Values estimated by a neural network for known or invented materials (not calculations):

ML-DFT (r2SCAN) gives Tb3Cu2Ge4 (terbium copper germanide) (C2/m) (remark: probably metallic, and in good metals electrons carry most of the heat) a κ_L,min of 0.764 W/mK.
ML-DFT (r2SCAN) gives Cd2Ga8TcAs8SeS3 (R3m) a κ_L,min of 0.695 W/mK.
ML-DFT (r2SCAN) gives MgSc2ThN4 (magnesium scandium thorium nitride) (P2/m) a κ_L,min of 1.55 W/mK.
ML-DFT (r2SCAN) predicts that intermetallic RuPd2Pt (P4/mmm) (remark: probably metallic, and in good metals electrons carry most of the heat) has a κ_L,min of 0.92 W/mK.
ML-r2SCAN+rVV10 gives C8H18Cd2Cl4I2O6 (P21/c) a κ_L,min of 0.634 W/mK.
ML-DFT (r2SCAN) predicts that intermetallic Mg10Sc2Zn5Ag2 (Cm) (remark: probably metallic, and in good metals electrons carry most of the heat) has a κ_L,min of 0.818 W/mK.
ML-DFT (r2SCAN) predicts that Ge6As (R-3m) has a κ_L,min of 0.744 W/mK.
ML-DFT (r2SCAN) gives Ge4O (Pmmm) (remark: probably metallic, and in good metals electrons carry most of the heat) a κ_L,min of 0.806 W/mK.
ML-DFT (r2SCAN) predicts that NaSrTa2O6 (R-3) (remark: probably metallic, and in good metals electrons carry most of the heat) has a κ_L,min of 1.37 W/mK.
ML-DFT (r2SCAN) predicts that HZnN (F-43m) has a κ_L,min of 1.40 W/mK.
ML-DFT (r2SCAN) predicts that Hf19Be4Cu3NiAg3 (R3m) (remark: probably metallic, and in good metals electrons carry most of the heat) has a κ_L,min of 0.669 W/mK.
ML-r2SCAN+rVV10 predicts that P2Te3 (P-31m) has a κ_L,min of 0.440 W/mK.
ML-DFT (r2SCAN) predicts that intermetallic Sc12Co6Al (Im-3) (remark: probably metallic, and in good metals electrons carry most of the heat) has a κ_L,min of 0.91 W/mK.
ML-DFT (r2SCAN) gives intermetallic La5Mg6 (Pmma) (remark: probably metallic, and in good metals electrons carry most of the heat) a κ_L,min of 0.442 W/mK.
ML-r2SCAN+rVV10 predicts that In2SnO4 (P21/c) has a κ_L,min of 0.86 W/mK.
ML-DFT (r2SCAN) predicts that intermetallic ScZr5Al2 (Pbam) (remark: probably metallic, and in good metals electrons carry most of the heat) has a κ_L,min of 0.86 W/mK.
ML-DFT (r2SCAN) predicts that RaYIn6AgPd (F222) (remark: probably metallic, and in good metals electrons carry most of the heat) has a κ_L,min of 0.433 W/mK.
ML-r2SCAN+rVV10 predicts that KCaHf7S14 (potassium calcium hafnium sulfide) (R-3m) (remark: probably metallic, and in good metals electrons carry most of the heat) has a κ_L,min of 0.506 W/mK.
ML-DFT (r2SCAN) predicts that intermetallic Sn6FeGa2 (P-62m) (remark: probably metallic, and in good metals electrons carry most of the heat) has a κ_L,min of 0.427 W/mK.
ML-DFT (r2SCAN) gives Si2LiIr (Cmmm) (remark: probably metallic, and in good metals electrons carry most of the heat) a κ_L,min of 1.12 W/mK.
ML-DFT (r2SCAN) predicts that intermetallic Ba3Co2Au4 (C2/m) (remark: probably metallic, and in good metals electrons carry most of the heat) has a κ_L,min of 0.355 W/mK.
ML-r2SCAN+rVV10 gives MnHf3S8 (R-3m) a κ_L,min of 0.519 W/mK.
ML-DFT (r2SCAN) predicts that Co6Ge2P (P-62m) (remark: probably metallic, and in good metals electrons carry most of the heat) has a κ_L,min of 1.34 W/mK.
ML-DFT (r2SCAN) gives intermetallic Zn5Cu5PdAu2 (I-4m2) (remark: probably metallic, and in good metals electrons carry most of the heat) a κ_L,min of 0.778 W/mK.